Estimates, from a fitted model

For each compound: ML-estimated band gap [electron volts]; ML-estimated formation enthalpy [eV/atom]; ML-estimated Debye characteristic temperature [K]; ML-estimated volume per atom [Å³]; ML-estimated high-frequency dielectric constant
BaBiIS2 1.74, -1.27, 166, 32, 6.8
K2Ge(AsSe3)2 (P-3, No. 147) 1.61, -0.58, 167, 28, 6.6
BaZr0.95Fe0.05O3 (Pm-3m, No. 221) 3.53, -3.61, 531, 14.6, 4.4
In0.01Ga0.99SbTe2 0.61, -0.30, 196, 30, 25
BaBeSnTe4 0.99, -0.80, 162, 34, 7.5
NO5Ta2Tm 2.65, -3.02, 423, 11.9, 5.4
CsErZnS3 3.33, -1.78, 221, 26, 4.6
Sc2ZnO4 5.06, -3.33, 600, 11.8, 3.8